Estimates from a network trained on simulations for possibly hypothetical materials (not first-principles results)

[ML-r2SCAN] crystalline Zr3NbN4/amorphous ZrO2 stack (remark: a learned potential made the glass): W_sep (unrelaxed) = 2.55 J/m2
[ML-r2SCAN+rVV10 with HSE06 band edges] hexagonal MoS2 (0001) covered by LiCoO2 (0001): valence band offset of LiCoO2 with respect to MoS2 = -0.47 eV
[ML-r2SCAN] Sr2MgMoO6 in I4/m, neutral vacancy on the O sublattice, O-rich: defect formation energy = 4.97 eV
[ML-r2SCAN] amorphous SiO2/HfO2 with a mixed-oxide dipole layer (50% Si, 50% Bi) (remark: a learned potential made the glass; this method failed a lab check; the HfO2 is largely crystalline): Vth change = -0.529 V